Estimated by a model fitted to DFT

Q: What does surrogate r²SCAN give for the Cl–vacancy pair moving on the As sublattice in zinc-blende aluminum arsenide (F-43m) (singly negative)?
A: The migration barrier is 2.78 eV.

Task: estimate the ML-r²SCAN result for Ga migration by the vacancy mechanism in GeO2 (P42/mnm) (rutile, on O's site, paired with a vacancy of O, charge +1).
Answer: migration barrier 3.07 eV